Rough figures, taken from calculations and perturbed at random.

Turning to a pair made of a Ga substitutional on Si and a P substitutional on Si (Ga_Si–P_Si) in α-quartz SiO₂ (remark: the host may rearrange around Ga_Si–P_Si(-2)), the approximate DFT-r2SCAN metastable transition level above valence band (-1/-2) amounts to about 5.07 eV.
With the approximate DFT-r2SCAN functional, the upper bound on the migration barrier (in all three dimensions) for interstitial Mg diffusion in α-quartz GeO₂ (+2 charge state) works out to about 1.56 eV.
Our approximate DFT-r2SCAN estimate of the migration barrier (along [0 0 1]) for interstitial Zn diffusion in rutile TiO₂ (+2 charge state) is about 0.2 eV.
As for R-3c Al2O3(01-12) on R-3m MgCN2(01-12), the valence offset (film less substrate) with approximate r²SCAN+rVV10 with HSE06 band edges comes out at about -1.37 eV.
[approximate HSE06+SOC] The electron barrier from the first layer into the second for GaAs0.3125Sb0.6875/In0.5625Al0.4375As on InP(110) is -0.3 eV.
System: BiClTe on GaSe (remark: this method failed a lab check: barrier for holes); functional: approximate r²SCAN+rVV10 with HSE06 band edges; hole barrier from the lower sheet into the upper: -0.82 eV.
